Every entry in this file is a machine-learned estimate of what the listed functional would return, not a calculated or measured result. Some random noise has been added.

For the binding energy (positive if they attract) (between neutral defects) for the Mn_Si–Nᵢ center in diamond cubic silicon, the estimated HSE06 value is about 1.8 eV.
Turning to one hydrogen atom in an interstitial position held at the CV cluster in diamond cubic Si (remark: all defects neutral), the estimated HSE06 interstitial-to-cluster binding energy amounts to 3.4 eV.
Entry for a defect pair of As at the Si position and Be at the Si position in zincblende SiGe (#216, ordered alloy): estimated HSE06 binding energy (positive if they attract) (between neutral defects) = 1.5 eV.
The estimated HSE06 prediction for the binding energy (positive if they attract) (between neutral defects) of Si-site Br neighboring W in an interstitial position in zinc-blende SiGe (atomically ordered alloy) is 1.5 eV.
We consider the defect in Si made by adding the ruthenium interstitial to the dopant-decorated vacancy As2V (remark: all defects neutral), for which the estimated HSE06 binding energy of the added interstitial is 2.79 eV.
